These calculated values have been blurred a little, so none is exact.

Density functional theory with approximate HSE puts the binding energy of the complex for neutral defects (energy released on pairing) for boron incorporated on the gallium sublattice complexed with oxygen incorporated on the nitrogen sublattice in wurtzite GaN at about 0.97 eV.
Our approximate HSE estimate of the binding energy of the complex for neutral defects (energy released on pairing) for phosphorus incorporated on the silicon sublattice complexed with a nitrogen-site vacancy in beta-Si3N4 (remark: P_Si–v_N can rearrange into a lower defect) is about 4.05 eV.
For magnesium incorporated on the zirconium sublattice complexed with a fluorine interstitial defect in baddeleyite (ZrO2) (remark: Mg_Zr–F_i(-1) can rearrange into a lower defect; Mg_Zr–F_i can rearrange into a lower defect; the host may rearrange around F_i(0); F_i can rearrange into a lower defect), the approximate HSE binding energy of the complex for neutral defects (energy released on pairing) is about 0.7 eV.
The approximate HSE data give the binding energy of the complex for neutral defects (energy released on pairing) for lithium incorporated on the zinc sublattice complexed with a hydrogen interstitial defect in zinc-blende ZnSe (F-43m) as about 3.61 eV.
The predicted binding energy of the complex for neutral defects (energy released on pairing) for Ga on Si's site next to a vacancy of Si in diamond cubic Si (Fd-3m), using approximate HSE, is 1.91 eV.
Within the approximate HSE approximation, the binding energy of the complex for neutral defects (energy released on pairing) for As on Si's site next to Sn on Ge's site in zinc-blende SiGe (F-43m, an ordered alloy) (remark: As_Si–Sn_Ge(+1) can rearrange into a lower defect; Sn_Ge(0) can rearrange into a lower defect) takes the value 0.20 eV.
Approximate HSE puts the binding energy of the complex for neutral defects (energy released on pairing) for nitrogen incorporated on the sulfur sublattice complexed with phosphorus incorporated on the sulfur sublattice in molybdenite (MoS2) (P63/mmc) at 0.59 eV.
In the case of a substitutional arsenic dopant complexed with a hydrogen interstitial defect in cubic diamond (C), the binding energy of the complex for neutral defects (energy released on pairing) from approximate HSE is 2.47 eV.
The table lists the approximate HSE binding energy of the complex for neutral defects (energy released on pairing) for nitrogen incorporated on the sulfur sublattice complexed with a sulfur-site vacancy in molybdenite (MoS2) (P63/mmc) as about 1.01 eV.
What does approximate HSE give for the binding energy of the complex for neutral defects (energy released on pairing) of B on C's site next to B on C's site in 4H-SiC (P63mc)? 1.24 eV.
Q: What is the approximate HSE binding energy of the complex for neutral defects (energy released on pairing) for fluorine incorporated on the oxygen sublattice complexed with a beryllium-site vacancy in wurtzite BeO? A: 8.8 eV.
